Estimates, from a fitted model

# ML-estimated formation enthalpy [eV/atom]
BaC2CaS6 [Pmc21]: -1.0
Hg5I2O4: -0.48
CaReH9: -0.20
Ir0.9Sn0.1O2: -0.9
LaMn2: -0.03
Ga9Pt13: -0.60
Ho2GeH8: -0.40
Cs4GeO4: -1.9